Approximate values from a learned model for materials that may not exist (not calculations).

## ScPdGa2 (131) (space group Cmcm)
ML-r²SCAN+rVV10 results
work function φ: 4.25 eV